{"compound": "MgAuP3", "space_group": "C2/m", "system": "at 300 K", "method": "ML-r²SCAN", "constant-volume volumetric heat capacity ρc_v [MJ/(m³ K)]": 1.81}
{"compound": "Pb2S3", "space_group": "Cmc21", "system": "at 300 K", "method": "ML-r²SCAN+rVV10", "constant-volume volumetric heat capacity ρc_v [MJ/(m³ K)]": 1.54}
{"compound": "CaGa2O4 (calcium gallate)", "space_group": "Pna21, No. 33", "system": "at 300 K", "method": "ML-r²SCAN", "constant-volume volumetric heat capacity ρc_v [MJ/(m³ K)]": 2.43}
{"compound": "Ca3Al2S6", "space_group": "C2/c, No. 15", "system": "at 300 K", "method": "ML-r²SCAN+rVV10", "constant-volume volumetric heat capacity ρc_v [MJ/(m³ K)]": 1.63}
{"compound": "ZnAlO3", "space_group": "P-1, No. 2", "system": "at 300 K", "method": "ML-r²SCAN+U", "constant-volume volumetric heat capacity ρc_v [MJ/(m³ K)]": 2.96}
{"compound": "CdSrGa4O8", "space_group": "Imm2, No. 44", "system": "at 300 K", "method": "ML-r²SCAN", "constant-volume volumetric heat capacity ρc_v [MJ/(m³ K)]": 2.33}
{"compound": "Ba3AgSnPO9", "space_group": "C2/c", "system": "at 300 K", "method": "ML-r²SCAN", "constant-volume volumetric heat capacity ρc_v [MJ/(m³ K)]": 2.18}
{"compound": "Li4Pt2OCl10", "space_group": "I4/mmm, No. 139", "system": "at 300 K", "method": "ML-r²SCAN+rVV10", "constant-volume volumetric heat capacity ρc_v [MJ/(m³ K)]": 1.90}
{"compound": "SrMgZnAsP", "space_group": "Cmc21, No. 36", "system": "at 300 K", "method": "ML-r²SCAN", "constant-volume volumetric heat capacity ρc_v [MJ/(m³ K)]": 1.69}
{"compound": "NaMgF3 (sodium magnesium fluoride)", "space_group": "Pnma, No. 62", "system": "at 300 K", "method": "ML-r²SCAN", "constant-volume volumetric heat capacity ρc_v [MJ/(m³ K)]": 3.12}
{"compound": "Tb2Fe(SO4)2(TeO3)2", "space_group": "P-1, No. 2", "system": "at 300 K", "method": "ML-r²SCAN", "constant-volume volumetric heat capacity ρc_v [MJ/(m³ K)]": 2.15}
{"compound": "MgHgTe2", "space_group": "I-42d, No. 122", "system": "at 300 K", "method": "ML-r²SCAN+rVV10", "constant-volume volumetric heat capacity ρc_v [MJ/(m³ K)]": 1.17}
{"compound": "FeAl2Te4", "space_group": "I-42m, No. 121", "system": "at 300 K", "method": "ML-r²SCAN", "constant-volume volumetric heat capacity ρc_v [MJ/(m³ K)]": 1.26}
{"compound": "CuCr2O6", "space_group": "C2/m", "system": "at 300 K", "method": "ML-r²SCAN+U", "constant-volume volumetric heat capacity ρc_v [MJ/(m³ K)]": 2.56}
{"compound": "Ba2FeTaO6 (barium iron tantalate)", "space_group": "P21/c, No. 14", "system": "at 300 K", "method": "ML-r²SCAN+U", "constant-volume volumetric heat capacity ρc_v [MJ/(m³ K)]": 2.52}
{"compound": "GdRuO4", "space_group": "C2/c, No. 15", "system": "at 300 K", "method": "ML-r²SCAN", "constant-volume volumetric heat capacity ρc_v [MJ/(m³ K)]": 2.64}
{"compound": "Ga8SbAs7", "space_group": "F-43m, No. 216", "system": "at 300 K", "method": "ML-r²SCAN+rVV10", "constant-volume volumetric heat capacity ρc_v [MJ/(m³ K)]": 1.66}
{"compound": "Sr2Na(PO4)2", "space_group": "C2/m, No. 12", "system": "at 300 K", "method": "ML-r²SCAN", "constant-volume volumetric heat capacity ρc_v [MJ/(m³ K)]": 2.11}
{"compound": "Y2Ti2O5Se2", "space_group": "I4/mmm", "system": "at 300 K", "method": "ML-r²SCAN", "constant-volume volumetric heat capacity ρc_v [MJ/(m³ K)]": 2.15}
{"compound": "Sb2AlCrO6", "space_group": "R3, No. 146", "system": "at 300 K", "method": "ML-r²SCAN+U", "constant-volume volumetric heat capacity ρc_v [MJ/(m³ K)]": 2.57}
{"compound": "BaGa2O3S", "space_group": "Imm2, No. 44", "system": "at 300 K", "method": "ML-r²SCAN", "constant-volume volumetric heat capacity ρc_v [MJ/(m³ K)]": 1.92}
{"compound": "Ra3ThTiGeO5", "space_group": "Cmce", "system": "at 300 K", "method": "ML-r²SCAN+rVV10", "constant-volume volumetric heat capacity ρc_v [MJ/(m³ K)]": 1.79}
{"compound": "Sr2CaSe3", "space_group": "P-3m1, No. 164", "system": "at 300 K", "method": "ML-r²SCAN+rVV10", "constant-volume volumetric heat capacity ρc_v [MJ/(m³ K)]": 1.39}
{"compound": "Sc2GeO5", "space_group": "I41/amd", "system": "at 300 K", "method": "ML-r²SCAN", "constant-volume volumetric heat capacity ρc_v [MJ/(m³ K)]": 2.47}
{"compound": "NaTlO2", "space_group": "R-3m, No. 166", "system": "at 300 K", "method": "ML-r²SCAN", "constant-volume volumetric heat capacity ρc_v [MJ/(m³ K)]": 2.69}
{"compound": "SON", "space_group": "C2/m, No. 12", "system": "at 300 K", "method": "ML-r²SCAN", "constant-volume volumetric heat capacity ρc_v [MJ/(m³ K)]": 1.74}
{"compound": "Be2GeO4", "space_group": "Pnma, No. 62", "system": "at 300 K", "method": "ML-r²SCAN", "constant-volume volumetric heat capacity ρc_v [MJ/(m³ K)]": 2.64}
{"compound": "Mn6Co3O14F4", "space_group": "P2221, No. 17", "system": "at 300 K", "method": "ML-r²SCAN+U", "constant-volume volumetric heat capacity ρc_v [MJ/(m³ K)]": 3.03}
{"compound": "BaSrMgP2", "space_group": "Cmc21, No. 36", "system": "at 300 K", "method": "ML-r²SCAN+rVV10", "constant-volume volumetric heat capacity ρc_v [MJ/(m³ K)]": 1.37}
{"compound": "C4H2CsN3O4", "space_group": "P21/c, No. 14", "system": "at 300 K", "method": "ML-r²SCAN", "constant-volume volumetric heat capacity ρc_v [MJ/(m³ K)]": 1.60}
{"compound": "Rb2LiInH6", "space_group": "R-3m, No. 166", "system": "at 300 K", "method": "ML-r²SCAN", "constant-volume volumetric heat capacity ρc_v [MJ/(m³ K)]": 1.56}
{"compound": "UMoSe4Br2Cl2", "space_group": "I222, No. 23", "system": "at 300 K", "method": "ML-r²SCAN+rVV10", "constant-volume volumetric heat capacity ρc_v [MJ/(m³ K)]": 1.39}